ML-HSE06 with spin–orbit coupling predicts that the interface of In₀.₆₈₇₅Al₀.₃₁₂₅As with In₀.₁₂₅Ga₀.₈₇₅As₀.₁₂₅Sb₀.₈₇₅, pseudomorphic on In₀.₅Al₀.₅As₀.₃₇₅P₀.₆₂₅(001) (remark: this method failed a lab check) has an electron barrier from the first layer into the second of 0.35 eV.
ML-HSE06 with spin–orbit coupling predicts that InAs/In0.25Al0.75As0.3125P0.6875 on GaAs0.0625Sb0.9375(001) (remark: this method failed a lab check) has an electron barrier from the first layer into the second of 0.73 eV.